Surrogate-model predictions

1. P-4m2 InGaSb$_2$(001) [zincblende (100)] covered by P2$_1$3 CoSi(110): surrogate r2SCAN+rVV10 (remark: this method failed a lab check: work of separation) ideal work of separation 1.35 J/m2